According to ML-r2SCAN, SiO₂/HfO₂ (amorphous, oxide dipole layer with Ac/Pa = 50/50, Ac + Pa dose: 3.6×10¹⁴ atoms/cm²) (remark: a learned potential made the glass; this method failed a lab check; the HfO2 is largely crystalline) has a ΔVt of -0.35 V.